These calculated values have been blurred a little, so none is exact.

According to approximate r2SCAN+rVV10 with HSE06 band edges, the valence band offset E$_v$(GaSe) − E$_v$(phosphorene) for phosphorene on GaSe (remark: this method failed a lab check: barrier for holes) equals -0.91 eV.
If approximate r2SCAN+rVV10 with HSE06 band edges is used for the 2D heterostructure ZrSeS/PtSeTe (remark: unreliable, as it has next to no gap; this method failed a lab check: barrier for holes), the resulting valence band offset E$_v$(PtSeTe) − E$_v$(ZrSeS) is about 0.85 eV.
Question: For BiClTe on WSi2N4 (remark: this method failed a lab check: barrier for holes), what is the valence band offset E$_v$(WSi$_2$N$_4$) − E$_v$(BiClTe) in approximate r2SCAN+rVV10 with HSE06 band edges? Answer: 0.55 eV.
Question: For ZrSe2 on MoTe2 (remark: this method failed a lab check: barrier for holes), what is the valence band offset E$_v$(MoTe$_2$) − E$_v$(ZrSe$_2$) in approximate r2SCAN+rVV10 with HSE06 band edges? Answer: about 1.1 eV.
According to approximate r2SCAN+rVV10 with HSE06 band edges, the valence band offset E$_v$(MgBr$_2$) − E$_v$(ScOBr) for the 2D heterostructure ScOBr/MgBr$_2$ (remark: this method failed a lab check: barrier for holes) equals about -0.17 eV.
Note that the approximate r2SCAN+rVV10 with HSE06 band edges valence band offset E$_v$(WS$_2$) − E$_v$(MgCl$_2$) for MgCl2 on WS2 (remark: this method failed a lab check: barrier for holes) is about 3.25 eV.
With approximate r2SCAN+rVV10 with HSE06 band edges, the valence band offset E$_v$(PtSe$_2$) − E$_v$(GaSe) for the 2D heterostructure GaSe/PtSe$_2$ (remark: this method failed a lab check: barrier for holes) is 0.73 eV.
The approximate r2SCAN+rVV10 with HSE06 band edges number for the valence band offset E$_v$(GaTe) − E$_v$(GaSe) of the 2D heterostructure GaSe/GaTe (remark: this method failed a lab check: barrier for holes) is about 0.43 eV.
We consider ScOBr on SnO (remark: this method failed a lab check: barrier for holes), for which the approximate r2SCAN+rVV10 with HSE06 band edges valence band offset E$_v$(SnO) − E$_v$(ScOBr) is about 1.77 eV.
When the 2D heterostructure LaOBr/MoTeS (remark: this method failed a lab check: barrier for holes) is treated with approximate r2SCAN+rVV10 with HSE06 band edges, the valence band offset E$_v$(MoTeS) − E$_v$(LaOBr) is 1.69 eV.
The approximate r2SCAN+rVV10 with HSE06 band edges result for the valence band offset E$_v$(phosphorene) − E$_v$(HfNI) of the 2D heterostructure HfNI/phosphorene (remark: this method failed a lab check: barrier for holes) is -0.31 eV.
Our approximate r2SCAN+rVV10 with HSE06 band edges estimate of the valence band offset E$_v$(BiOBr) − E$_v$(SbI$_3$) for the 2D heterostructure SbI$_3$/BiOBr (remark: this method failed a lab check: barrier for holes) is about -1.40 eV.
Result for the 2D heterostructure PtTeS/TiNBr (remark: this method failed a lab check: barrier for holes), approximate r2SCAN+rVV10 with HSE06 band edges level, valence band offset E$_v$(TiNBr) − E$_v$(PtTeS): about -0.60 eV.
